Estimated by a model fitted to DFT

Task: estimate the ML-predicted r2SCAN+rVV10 result for the L12 VRh3(100)/orthorhombic Sr2In2O5(100) interface (remark: this method failed a lab check: work of separation).
Answer: work of interfacial separation 2.8 J/m²

Q: What does ML-predicted r2SCAN+rVV10 give for V(110) on Sr-ended SrZrO3(010) (orthorhombic perovskite structure) (remark: this method failed a lab check: a work of adhesion's change between two substrates)?
A: The work of separation (WoS) is 1.5 J/m².

Q: What does ML-predicted r2SCAN+rVV10 give for the rhombohedral Y2C(0001)/orthorhombic RuAs2(010) interface (remark: this method failed a lab check: work of separation)?
A: The work of interfacial separation is 2.8 J/m².

Q: What does ML-predicted r2SCAN+rVV10 give for the tetragonal PbF4(001)/cubic ScF3(100) interface?
A: The work of interfacial separation is 0.7 J/m².

Task: estimate the ML-predicted r2SCAN+rVV10 result for the tetragonal YSi2(103)/tetragonal La2O2Te(103) interface (remark: this method failed a lab check: work of separation).
Answer: work of interfacial separation 1.1 J/m²

Q: What does ML-predicted r2SCAN+rVV10 give for the interface between Fe(110) and PdSi(011) (remark: this method has passed no lab check, and failed one on pairs that react)?
A: The work of separation (WoS) is 3.5 J/m².

Q: What does ML-predicted r2SCAN+rVV10 give for the rhombohedral NaLuS2(0001)/tetragonal TmOI(001) interface?
A: The work of interfacial separation is 0.3 J/m².

Q: What does ML-predicted r2SCAN+rVV10 give for the orthorhombic Nb2C(100)/trigonal Sm2O2S(01-11) interface (remark: this method failed a lab check: work of separation)?
A: The work of interfacial separation is 2.2 J/m².